Estimates for ideal, clean interfaces

compound & method & remark & work of separation [J m-2] \\
\hline
tetragonal TaRu(110) grown on rhombohedral YOF(01-12) & ML-r2SCAN+rVV10 & this method failed a lab check: work of separation & 1.71 \\
orthorhombic Cu₂SnTe₃(101) grown on trigonal ZrS₂(0001) & ML-r2SCAN+rVV10 & this method failed a lab check: work of separation & 0.39 \\
tetragonal TaO₂(110) grown on orthorhombic Co₂Si(101) & ML-r2SCAN+rVV10 & - & 2.16 \\
hexagonal NbN(10-12) grown on cubic LaTe(100) & ML-r2SCAN+rVV10 & - & 2.42 \\
hexagonal MnBi(10-10) grown on orthorhombic NiB(010) & ML-r2SCAN+rVV10 & - & 1.55 \\
cubic ThRh₃(100) grown on hexagonal TaB₂(10-11) & ML-r2SCAN+rVV10 & - & 4.72 \\
Fdd2 Au2O3(110) on Fd-3m Ge(110) & ML-r2SCAN+rVV10 & - & 3.72 \\
hexagonal Sc₅Si₃(0001) grown on rhombohedral As(0001) & ML-r2SCAN+rVV10 & - & 2.17 \\
I4/mcm V5Si3(101) on Pnma PbBr2(001) & ML-r2SCAN+rVV10 & this method failed a lab check: work of separation & 1.25 \\
R-3 ZnPdF6(0001) on P21 Te2O5(10-1) & ML-r2SCAN+rVV10 & - & 0.72 \\
cubic NdPt₂(110) grown on orthorhombic CdP₂(100) & ML-r2SCAN+rVV10 & this method failed a lab check: work of separation & 1.8 \\
hexagonal VB₂(10-11) grown on orthorhombic Ru₄Si₃(001) & ML-r2SCAN+rVV10 & - & 3.49 \\
hexagonal Pt₂B(0001) grown on cubic YNi₂(111) & ML-r2SCAN+rVV10 & - & 3.96 \\
tetragonal Zr₂Si(001) grown on cubic PbS(100) & ML-r2SCAN+rVV10 & this method failed a lab check: work of separation & 2.88 \\
cubic Nb(100) grown on orthorhombic Cu₂SnTe₃(010) & ML-r2SCAN+rVV10 & - & 2.94 \\
film of Cu(001) on brookite-structured TiO₂(110) & ML-r2SCAN+rVV10 & this method failed a lab check: a work of adhesion's change between two substrates & 0.92 \\